Output of a DFT surrogate (not calculations):

a-HfO2 covered by Cr3Ru, with 2 O/nm² at the interface by ML-DFT (r2SCAN) (remark: a learned potential made the glass; this method failed a lab check) => effective work function 4.20 eV
Mg3In4Cu2Sn3Pd8 [Pmma] by ML-DFT (r2SCAN) => energy of formation -0.50 eV/atom
(11-20)-oriented LiNi4Ge2 surface [R-3m] by ML-DFT (r2SCAN) => surface energy 1.38 J/m2
ZrAl3/AlGaN2 (000-1) interface by ML-DFT (r2SCAN) => interface energy 0.46 J/m²
(100)-oriented Zn8PdSi7Sb16 surface [I-4] by ML-DFT (r2SCAN) => surface energy 0.60 J/m2
(10-17)-oriented ordered MgSe0.5S0.5 surface [R3m] by ML-DFT (r2SCAN) => surface energy 0.65 J/m2
cesium oxalate (Cs2C2O4) [P21/c], (101) surface, from the bulk band edges by ML-r2SCAN+U => ionization energy 5.24 eV
KNa2GdI6 [C2] by ML-r2SCAN+rVV10 => hole mass 2.48 m_e
CuPS4 [C2/m] by ML-r2SCAN+rVV10 (remark: without LO-TO splitting) => top optical phonon 567 cm-1
Zr(CO3)2 [Pa-3] by ML-DFT (r2SCAN) => electronic permittivity by r2SCAN 3.03
amorphous S-Te-Ti (34 at.% Te and 7 at.% Ti, balance S) by ML-r2SCAN+rVV10 (remark: a learned potential made the glass) => formation energy -0.05 eV/atom
Ho6Hg4Cd [P63mc] by ML-r2SCAN+rVV10 => bulk modulus 68 GPa
hafnium (Hf) [P63/mmc], Cu at infinite dilution by ML-DFT (r2SCAN) => heat of solution from its element 0.66 eV
Ni3MoO6 [R3] by ML-r2SCAN+U and HSE06 => electronic permittivity 5.81
Sc6CoAl2 [P-62m], Sc/Al site exchange, charge: 0 by ML-DFT (r2SCAN) => energy to exchange two nearby atoms 1.57 eV
single-layer WSi2N4 on a ZrN (100) electrode by ML-r2SCAN+rVV10 => unrelaxed work of separation 0.61 J/m²
Ca(111) on TiAl-ended Ti3AlC(111) (antiperovskite structure) by ML-r2SCAN+rVV10 (remark: this method failed a lab check) => work of separation 2.15 J/m²
Y6AlNi7As6P2 [P63/mmc] by ML-DFT (r2SCAN) => plasma frequency 2.56 eV
amorphous barium tantalum oxide (Ta/(Ba+Ta) = 0.39) by ML-r2SCAN+rVV10 (remark: a learned potential made the glass) => density 6.32 g/cm³
CaZrO3/PbGeO3 heterojunction grown on KTaO3(001) by an ML model of a dielectric-dependent hybrid+SOC (remark: this method failed a lab check) => electron barrier from the first layer into the second -3.96 eV
Sb2B3N3SeI [P321] by ML-hybrid DFT (HSE06) => estimated band gap 1.30 eV
(110)-oriented Ta2MoO7 surface [P4/mmm] by ML-RPBE => adsorption energy of H by RPBE -0.21 eV
W2Si3O12 [P321] by ML-DFT (r2SCAN) => bulk modulus 53 GPa
potassium strontium phosphate (KSrPO4) [P31c] by ML-DFT (r2SCAN) => electronic permittivity 2.54